Estimates, from a fitted model

# ML-estimated Debye temperature Θ_D [K]; ML-estimated modulus of elasticity [gigapascals]
BaLiErO3: 370, 134
Pb1.6Bi0.4Ir (I4/mcm, no. 140): 150, 84
Co0.9Mn0.1: 440, 212
LuTlYb4: 140, 42.2
Sr2Mn2NiN2O2: 350, 152
MgCeN2 (Pna21, no. 33): 480, 190
LaSiRh: 210, 59
Ti1.08Ni2Sn1.92: 320, 148